ML-r2SCAN predicts that ZrOs2 on 4H-SiC(0001) has a specific interfacial energy of 1.1 J m-2.
ML-r²SCAN+rVV10 with HSE06 band edges gives the hexagonal La(0001)/Se(101̄0) interface (remark: this method failed a lab check) an n-type barrier height of 0.9 eV.
ML-r²SCAN+rVV10 with HSE06 band edges predicts that Re(0001) bonded to Hf-terminated SrHfO₃(101) has an n-type barrier height of 2.6 eV.
ML-r²SCAN+rVV10 predicts that Cr(110) on Pd2Si(11−21) (Fe2P structure) (remark: this method failed a lab check) has a W_sep of 3.7 J m-2.
ML-r²SCAN+rVV10 predicts that O₈P₂SnZr (C2/m, #12) has a κL (avg., isotopically pure, 300 K, r2SCAN-BTE) of 1.7 W/m-K.
ML-r2SCAN predicts that a (145̄0)-oriented surface of La₃NdO₁₂Sc₃Y (R3̄, #148) (from the bulk band edges) (remark: 4f levels left out) has a VBM depth below vacuum of 5.6 eV.
ML-r²SCAN+rVV10 predicts that Fm-3m TiN(100) on Fm-3m NiSi2(111) (remark: this method failed a lab check) has a W_sep of 1.5 J m-2.
ML-HSE06 predicts that a (0001)-oriented surface of Ba₃S₂Se (P3̄m1, #164) (from the bulk band edges) has a VBM depth below vacuum of 5.4 eV.